Estimates, from a fitted model

For each compound: ML-estimated bandgap [eV]; ML-estimated total thermal conductivity [W m⁻¹ K⁻¹]
Co2.94In0.06O4: 1.47, 10
Eu2MgGe2S6O: 2.31, 1.3
Sr3SiI2: 1.24, 0.8
Ga0.469Al0.201S2: 2.79, 2.0
Na0.05Sr2.95V2O8: 3.82, 2.1
In4PbS7: 1.80, 1.0
Mn0.56Ag0.44F2: 2.94, 1.6
Mg0.9Cd0.1Se: 3.74, 2.1
Rh2.53Al0.47O4: 1.29, 11
KAu(BrO3)4: 2.81, 1.3
Na3Cu0.9Ag0.1SnSe4: 1.63, 0.70
CsLaSnS4: 2.95, 0.8
GdV4BiPbO14: 2.35, 1.5
LiNb0.53Ta0.47O3: 4.00, 3.8
Sr2Ni0.7Mg0.3WO6: 3.22, 2.7
Y4OsBr3.2I0.8: 0.70, 1.0